Estimates for ideal, clean interfaces

crystal  theory  remark  interfacial work of separation [J m-2]
Fm-3m ScS(100) on F-43m ZnS(100)  surrogate r2SCAN+rVV10  this method failed a lab check: work of separation  1.19
Aem2 Bi2TeO5(100) on Pnma MoO3(100)  surrogate r2SCAN+rVV10  -  0.32
tetragonal K2HgO2 (001) with a tetragonal CuInS2 (101) overlayer  surrogate r2SCAN+rVV10  -  0.28
hexagonal WN (10-10) with an orthorhombic BaPd (111) overlayer  surrogate r2SCAN+rVV10  -  1.57
Pnma SrH2(011) on Pnnm CaCl2(010)  surrogate r2SCAN+rVV10  -  0.69
Fm-3m ScS(100) on I4/mcm CuAl2(211)  surrogate r2SCAN+rVV10  -  1.35
cubic ZnGa2O4 (100) with a rhombohedral LaCuO2 (01-12) overlayer  surrogate r2SCAN+rVV10  -  1.63
cubic ScPdSb (110) with a cubic BP (110) overlayer  surrogate r2SCAN+rVV10  -  1.88
tetragonal BaS3 (001) with a tetragonal MoO2 (001) overlayer  surrogate r2SCAN+rVV10  this method failed a lab check: work of separation  1.32
tetragonal WO3 (001) with a rhombohedral Y2C (10-14) overlayer  surrogate r2SCAN+rVV10  this method failed a lab check: work of separation  3.85
I41md TaAs(001) on R-3m Ba2PCl(0001)  surrogate r2SCAN+rVV10  this method failed a lab check: work of separation  0.9
hexagonal ZrNi3 (0001) with a body-centered cubic Mo (111) overlayer  surrogate r2SCAN+rVV10  -  3.88
cubic HfRu (111) with a rhombohedral PdCoO2 (0001) overlayer  surrogate r2SCAN+rVV10  -  4.89
face-centered cubic Ag (110) with a hexagonal ScB2 (11-20) overlayer  surrogate r2SCAN+rVV10  -  2.23
tetragonal CuGaS2 (103) with a monoclinic ZrSe3 (001) overlayer  surrogate r2SCAN+rVV10  -  0.31
bcc Cs (110) with a tetragonal Mo3B2 (100) overlayer  surrogate r2SCAN+rVV10  -  0.9